nickel boride Ni4B3 [C2/c], (1 1 -1) slab by an ML model of the study of adsorption in HSE06+D4 (starting from r2SCAN's structures) → H* adsorption energy ΔE_ads (hybrid DFT, HSE06+D4) -0.54 eV
Zn5CN2 [R-3m], (10-14) surface by an ML model of the study of adsorption in HSE06 (starting from r2SCAN's structures) → Ead of H using HSE06 -0.78 eV